According to ML-PBEsol, Ta₄NbW₃ (Pmmm, #47) has a shear modulus G of 68 GPa.

At the ML-r²SCAN level, FeAl₂Si (P6₃/mmc, #194) shows a shear modulus G of 88 GPa.

According to ML-r²SCAN, Hf3TcC4 (R-3m) has a shear modulus G of 197 GPa.

At the ML-r²SCAN level, NaIn(CN₂)₂ (Pbcn, #60) shows a shear modulus G of 24 GPa.